Machine-learning estimates, not calculations

orthorhombic HfSi2 (010) covered by tetragonal Sn (100)
functional: surrogate r2SCAN+rVV10
work per unit area to separate the interface into two free surfaces: 2.24 J m-2

cubic Cs2PbCl6 (111) covered by face-centered cubic Ni (111)
functional: surrogate r2SCAN+rVV10
remark: this method failed a lab check: work of separation
work per unit area to separate the interface into two free surfaces: 1.59 J m-2

P4/nmm AgLaOS(102) on F-43m CuI(110)
functional: surrogate r2SCAN+rVV10
work per unit area to separate the interface into two free surfaces: 0.57 J m-2

hexagonal Li3As (0001) covered by cubic TmAu (111)
functional: surrogate r2SCAN+rVV10
remark: this method failed a lab check: work of separation
work per unit area to separate the interface into two free surfaces: 1.2 J m-2

Cd (0001)/MoB2 (01−12) interface
functional: surrogate r2SCAN+rVV10
remark: this method has passed no lab check, and failed one on pairs that react
reversible work per unit area to separate the interface into two free surfaces: 2.13 J m-2

cubic Pd3Sn (110) covered by hexagonal ZrNi3 (10-10)
functional: surrogate r2SCAN+rVV10
work per unit area to separate the interface into two free surfaces: 3.48 J m-2

cubic ZnSe (110) covered by cubic Ir (100)
functional: surrogate r2SCAN+rVV10
remark: this method failed a lab check: work of separation
work per unit area to separate the interface into two free surfaces: 2.48 J m-2

orthorhombic InGaN2 (100) [wurtzite (11-20)] covered by tetragonal V3B2 (100)
functional: surrogate r2SCAN+rVV10
remark: this method failed a lab check: work of separation
work per unit area to separate the interface into two free surfaces: 4.17 J m-2

rhombohedral BiFeO3 (11-20) covered by body-centered tetragonal In (101)
functional: surrogate r2SCAN+rVV10
remark: this method failed a lab check: work of separation
work per unit area to separate the interface into two free surfaces: 0.98 J m-2

Im-3m Li(110) on P2/c ScTaO4(110)
functional: surrogate r2SCAN+rVV10
remark: this method failed a lab check: work of separation
work per unit area to separate the interface into two free surfaces: 1.52 J m-2

trigonal Pr2O2S (01-11) covered by hexagonal Be (0001)
functional: surrogate r2SCAN+rVV10
remark: this method failed a lab check: work of separation
work per unit area to separate the interface into two free surfaces: 1.16 J m-2

tetragonal HfO2 (100) covered by antifluorite K2S (111)
functional: surrogate r2SCAN+rVV10
work per unit area to separate the interface into two free surfaces: 0.57 J m-2

tetragonal TaO2 (100) covered by tetragonal Mo5Ge3 (100)
functional: surrogate r2SCAN+rVV10
work per unit area to separate the interface into two free surfaces: 1.37 J m-2

In (101)/BaWO4 (101) interface
functional: surrogate r2SCAN+rVV10
remark: this method failed a lab check: a work of adhesion's change between two substrates
reversible work per unit area to separate the interface into two free surfaces: 0.39 J m-2

hexagonal GaN (10-10) covered by hexagonal Pd2Si (10-10)
functional: surrogate r2SCAN+rVV10
remark: this method failed a lab check: work of separation
work per unit area to separate the interface into two free surfaces: 2.29 J m-2

cubic LaCd (111) covered by tetragonal Hf3Si2 (110)
functional: surrogate r2SCAN+rVV10
work per unit area to separate the interface into two free surfaces: 2.86 J m-2

Fd-3m HfW2(110) on R-3 Mo3Te4(10-11)
functional: surrogate r2SCAN+rVV10
work per unit area to separate the interface into two free surfaces: 2.49 J m-2

cubic Rb2Se (110) covered by hexagonal Hf5Si3 (10-11)
functional: surrogate r2SCAN+rVV10
remark: this method failed a lab check: work of separation
work per unit area to separate the interface into two free surfaces: 1.01 J m-2

Sb (0001)/C54-structured TiSi2 (010) interface
functional: surrogate r2SCAN+rVV10
remark: this method has passed no lab check, and failed one on pairs that react
reversible work per unit area to separate the interface into two free surfaces: 0.96 J m-2

hexagonal MgB2 (10-11) covered by tetragonal Hf3Si2 (110)
functional: surrogate r2SCAN+rVV10
work per unit area to separate the interface into two free surfaces: 3.95 J m-2

orthorhombic LaScO3 (100) covered by NiAs-type RhTe (10-10)
functional: surrogate r2SCAN+rVV10
remark: this method failed a lab check: work of separation
work per unit area to separate the interface into two free surfaces: 0.67 J m-2

Im-3m Cr(110) on P4/mmm TaRu(110)
functional: surrogate r2SCAN+rVV10
work per unit area to separate the interface into two free surfaces: 4.65 J m-2

tetragonal BiOF (001) covered by tetragonal PbClF (001)
functional: surrogate r2SCAN+rVV10
work per unit area to separate the interface into two free surfaces: 0.34 J m-2

tetragonal K2PtCl4 (100) covered by hexagonal Ta3AlC2 (0001)
functional: surrogate r2SCAN+rVV10
remark: this method failed a lab check: work of separation
work per unit area to separate the interface into two free surfaces: 0.75 J m-2

Fd-3m ZnFe2O4(100) on R-3m KYS2(10-14)
functional: surrogate r2SCAN+rVV10
work per unit area to separate the interface into two free surfaces: 1.28 J m-2

monoclinic LaTaO4 (001) covered by rhombohedral BiAlO3 (11-20)
functional: surrogate r2SCAN+rVV10
work per unit area to separate the interface into two free surfaces: 1.89 J m-2

pyrite-type RuTe2 (110) covered by tetragonal AgAlSe2 (101)
functional: surrogate r2SCAN+rVV10
work per unit area to separate the interface into two free surfaces: 0.7 J m-2

I4/mmm In(101) on P6/mmm SrPd5(11-21)
functional: surrogate r2SCAN+rVV10
work per unit area to separate the interface into two free surfaces: 2.72 J m-2

orthorhombic Co2Si (001) covered by tetragonal Hf3Te2 (001)
functional: surrogate r2SCAN+rVV10
work per unit area to separate the interface into two free surfaces: 1.08 J m-2

orthorhombic Pb3O4 (100) covered by cubic SiGe (110)
functional: surrogate r2SCAN+rVV10
work per unit area to separate the interface into two free surfaces: 2.34 J m-2

orthorhombic SnS (100) covered by hexagonal MoC (10-10)
functional: surrogate r2SCAN+rVV10
remark: this method failed a lab check: work of separation
work per unit area to separate the interface into two free surfaces: 0.77 J m-2

zircon-type GdVO4 (100) covered by tetragonal TaAs (101)
functional: surrogate r2SCAN+rVV10
remark: this method failed a lab check: work of separation
work per unit area to separate the interface into two free surfaces: 1.36 J m-2